Surrogate-model predictions

At the surrogate r2SCAN+rVV10 level, monoclinic ZrTe₃(001) grown on cubic Co₂MnGa(110) shows a work of separation W_sep of 1.8 J/m2.

According to surrogate r2SCAN+rVV10, hexagonal Cr₂AlC(0001) grown on A15 Nb₃Te(111) has a work of separation W_sep of 4.1 J/m2.